KTaO3/SrHf0.5Ti0.5O3 on BiGa0.75In0.25O3(001) | an ML model of a dielectric-dependent hybrid with spin–orbit coupling (remark: this method failed a lab check) | hole barrier from the first layer into the second -0.05 eV
LaAlO₃/BaTiO₃ heterojunction (substrate: SrTiO₃(001)) | an ML model of a dielectric-dependent hybrid with spin–orbit coupling (remark: this method failed a lab check) | hole barrier from the first layer into the second -0.24 eV
BaHfₓSn₁₋ₓO₃ (x = 0.25)/BaSnO₃ heterojunction (substrate: BaZrO₃(001)) | an ML model of a dielectric-dependent hybrid with spin–orbit coupling (remark: this method failed a lab check) | hole barrier from the first layer into the second 0.00 eV
PbSnO₃/SrZrO₃ heterojunction (substrate: PrScO₃(001)) | an ML model of a dielectric-dependent hybrid with spin–orbit coupling (remark: this method failed a lab check) | hole barrier from the first layer into the second 1.01 eV
CaₓPb₁₋ₓHfO₃ (x = 0.5)/SrHfO₃ heterojunction (substrate: PbZrO₃(001)) | an ML model of a dielectric-dependent hybrid with spin–orbit coupling (remark: this method failed a lab check) | hole barrier from the first layer into the second 1.39 eV
SrSn0.75Ti0.25O3/PbZrO3 on La0.5Bi0.5InO3(001) | an ML model of a dielectric-dependent hybrid with spin–orbit coupling (remark: this method failed a lab check) | hole barrier from the first layer into the second -1.09 eV
β-(InₓGa₁₋ₓ)₂O₃ (x = 0.125)/β-(AlₓGa₁₋ₓ)₂O₃ (x = 0.75) heterojunction (substrate: β-Al₀.₇₅Ga₁.₂₅O₃(001)) | an ML model of a dielectric-dependent hybrid with spin–orbit coupling (remark: this method failed a lab check) | hole barrier from the first layer into the second 0.36 eV
SrHfO₃/YScₓIn₁₋ₓO₃ (x = 0.25) heterojunction (substrate: NaNbO₃(001)) | an ML model of a dielectric-dependent hybrid with spin–orbit coupling (remark: this method failed a lab check) | hole barrier from the first layer into the second -0.58 eV
BiGaₓSc₁₋ₓO₃ (x = 0.75)/Ca₀.₅Pb₀.₅Zr₀.₅Hf₀.₅O₃ heterojunction (substrate: KNbO₃(001)) | an ML model of a dielectric-dependent hybrid with spin–orbit coupling (remark: this method failed a lab check) | hole barrier from the first layer into the second -0.22 eV
β-(InₓGa₁₋ₓ)₂O₃ (x = 0.25)/β-Al₀.₂₅In₀.₅Ga₁.₂₅O₃ heterojunction (substrate: β-Ga₂O₃(001)) | an ML model of a dielectric-dependent hybrid with spin–orbit coupling (remark: this method failed a lab check) | hole barrier from the first layer into the second -0.07 eV
SrSnO₃/CaHfO₃ heterojunction (substrate: PbHfO₃(001)) | an ML model of a dielectric-dependent hybrid with spin–orbit coupling (remark: this method failed a lab check) | hole barrier from the first layer into the second -0.21 eV
β-(InₓGa₁₋ₓ)₂O₃ (x = 0.125)/β-Al₁.₂₅In₀.₅Ga₀.₂₅O₃ heterojunction (substrate: β-Al₀.₂₅Ga₁.₇₅O₃(010)) | an ML model of a dielectric-dependent hybrid with spin–orbit coupling (remark: this method failed a lab check) | hole barrier from the first layer into the second 0.11 eV
K0.5Ag0.5NbO3/YScO3 on KTaO3(001) | an ML model of a dielectric-dependent hybrid with spin–orbit coupling (remark: this method failed a lab check) | hole barrier from the first layer into the second 0.43 eV
Sr₀.₅Pb₀.₅Hf₀.₇₅Sn₀.₂₅O₃/SrHfO₃ heterojunction (substrate: LaScO₃(001)) | an ML model of a dielectric-dependent hybrid with spin–orbit coupling (remark: this method failed a lab check) | hole barrier from the first layer into the second 1.15 eV
β-Al0.25In0.5Ga1.25O3/β-Al1.25In0.25Ga0.5O3 on β-In0.25Ga1.75O3(001) | an ML model of a dielectric-dependent hybrid with spin–orbit coupling (remark: this method failed a lab check) | hole barrier from the first layer into the second 0.34 eV
Sr₀.₅Pb₀.₅Zr₀.₂₅Sn₀.₇₅O₃/KNbO₃ heterojunction (substrate: SrSnO₃(001)) | an ML model of a dielectric-dependent hybrid with spin–orbit coupling (remark: this method failed a lab check) | hole barrier from the first layer into the second 0.43 eV
LaAl0.25Sc0.75O3/LaScO3 on LaGaO3(001) | an ML model of a dielectric-dependent hybrid with spin–orbit coupling (remark: this method failed a lab check) | hole barrier from the first layer into the second -0.02 eV
SrₓPb₁₋ₓZrO₃ (x = 0.5)/K₀.₅Na₀.₅Ta₀.₅Sb₀.₅O₃ heterojunction (substrate: BaTiO₃(001)) | an ML model of a dielectric-dependent hybrid with spin–orbit coupling (remark: this method failed a lab check) | hole barrier from the first layer into the second 1.38 eV
β-AlₓIn₁₋ₓGaO₃ (x = 0.75)/β-Al₁.₂₅In₀.₅Ga₀.₂₅O₃ heterojunction (substrate: β-Ga₂O₃(010)) | an ML model of a dielectric-dependent hybrid with spin–orbit coupling (remark: this method failed a lab check) | hole barrier from the first layer into the second 0.16 eV
β-(AlₓGa₁₋ₓ)₂O₃ (x = 0.625)/β-Al₀.₇₅In₀.₅Ga₀.₇₅O₃ heterojunction (substrate: β-Al₁.₂₅Ga₀.₇₅O₃(010)) | an ML model of a dielectric-dependent hybrid with spin–orbit coupling (remark: this method failed a lab check) | hole barrier from the first layer into the second -0.21 eV
SrZrₓHf₁₋ₓO₃ (x = 0.25)/PbHfₓTi₁₋ₓO₃ (x = 0.75) heterojunction (substrate: K₀.₅Ag₀.₅Ta₀.₂₅Sb₀.₇₅O₃(001)) | an ML model of a dielectric-dependent hybrid with spin–orbit coupling (remark: this method failed a lab check) | hole barrier from the first layer into the second -1.34 eV
SrHf0.5Sn0.5O3/Ba0.5Pb0.5SnO3 on SrHf0.75Sn0.25O3(001) | an ML model of a dielectric-dependent hybrid with spin–orbit coupling (remark: this method failed a lab check) | hole barrier from the first layer into the second -0.60 eV
BaₓPb₁₋ₓSnO₃ (x = 0.5)/NaNbₓSb₁₋ₓO₃ (x = 0.5) heterojunction (substrate: SrHf₀.₅Sn₀.₅O₃(001)) | an ML model of a dielectric-dependent hybrid with spin–orbit coupling (remark: this method failed a lab check) | hole barrier from the first layer into the second 0.25 eV
LaₓBi₁₋ₓScO₃ (x = 0.5)/AgTaₓSb₁₋ₓO₃ (x = 0.25) heterojunction (substrate: KNb₀.₅Sb₀.₅O₃(001)) | an ML model of a dielectric-dependent hybrid with spin–orbit coupling (remark: this method failed a lab check) | hole barrier from the first layer into the second 0.44 eV